Machine-learning estimates, not calculations

We ran surrogate r²SCAN+rVV10 on a C2/c Bi2Ti4O11(100)/I4/mmm K2HgO2(001) junction and found that its work of separation is 0.4 J/m².
When P3112 V6C5(0001) on Pa-3 RuTe2(111) is calculated with surrogate r²SCAN+rVV10 (remark: this method failed a lab check: work of separation), the work of separation is 2.8 J/m².
When a P4/mmm FeNi(101)/P6_3/mmc BN(0001) junction is calculated with surrogate r²SCAN+rVV10 (remark: this method failed a lab check: work of separation), the work of separation is 1 J/m².
When P-6m2 ZrTe(11-20) on Pm-3m TiIr3(100) is calculated with surrogate r²SCAN+rVV10, the work of separation is 3.4 J/m².